According to ML-r2SCAN+rVV10, R-3m Ti5Al2C3(0001) on a Pnma SrGd2O4(001) substrate (remark: this method failed a lab check) has an interfacial work of separation of 2.09 J/m².
At the ML-r2SCAN+rVV10 level, P63/mmc Mg(10-10) on a Pa-3 PdAs2(111) substrate (remark: this method failed a lab check) shows an interfacial work of separation of 2.21 J/m².
According to ML-r2SCAN+rVV10, P63/mmc Ti(10-10) on Ima2 Ca2Ga2O5(010) (remark: this method failed a lab check) has an interfacial work of separation of 3.58 J/m².
According to ML-r2SCAN+rVV10, Pm-3m KHgF3(100) on a P21212 Pd7Se4(100) substrate (remark: this method failed a lab check) has an interfacial work of separation of 1.25 J/m².